Rough figures, taken from calculations and perturbed at random

Compound; System; Functional; Energy of the 0/-1 transition above the valence band top [eV]
monoclinic ZrO2; V_O defect and a single Cl atom replacing O side by side; approximate HSE06; 4.75